Estimates from a network trained on simulations (not simulated directly).

Task: estimate the ML-HSE06 result for KSr2Cr2F11 (I4/mmm).
Answer: estimated Eg 5.82 eV

Q: What does ML-HSE06 give for Cu5Sc6VO13 (#25)?
A: The estimated Eg is 2.35 eV.

Task: estimate the ML-HSE06 result for La6ZrSe8 (#225).
Answer: estimated Eg 0.00 eV

Task: estimate the ML-GW (G₀W₀@HSE06) result for Ag2BeSnTeS3 (#8).
Answer: estimated Eg 1.28 eV

Q: What does ML-DD-RSH-CAM with spin-orbit coupling give for Be4Si3Sb6Te (R3)?
A: The estimated Eg is 1.06 eV.

Task: estimate the ML-HSE06 result for Gd8Fe7B8O25 (#2).
Answer: estimated Eg 1.85 eV

Q: What does ML-HSE06 give for ScGaGe (P-62m)?
A: The estimated Eg is 0.00 eV.

Q: What does ML-HSE06 give for Sr2AcPaO6 (P21/c)?
A: The estimated Eg is 5.25 eV.

Task: estimate the ML-HSE06 result for CaYAsS (R3m).
Answer: estimated Eg 0.92 eV

Task: estimate the ML-HSE06 result for CdThTeO6 (#163).
Answer: estimated Eg 4.40 eV

Task: estimate the ML-HSE06 result for BaMgVF6 (#66).
Answer: estimated Eg 3.69 eV

Task: estimate the ML-HSE06 result for Sr3TaPd2O9 (P-3m1).
Answer: estimated Eg 0.00 eV

Q: What does ML-HSE06 give for HgUO2(TeO3)2 (C2/m)?
A: The estimated Eg is 3.75 eV.

Q: What does ML-HSE06 give for Sc11Tl20WO48 (F222)?
A: The estimated Eg is 0.00 eV.

Q: What does ML-HSE06 give for DyOHf2Ir2AlIn (R3m) (remark: 4f levels left out)?
A: The estimated Eg is 0.00 eV.

Q: What does ML-DD-r²SCANH with spin-orbit coupling give for Ca4SiPbSe8 (#9)?
A: The estimated Eg is 1.95 eV.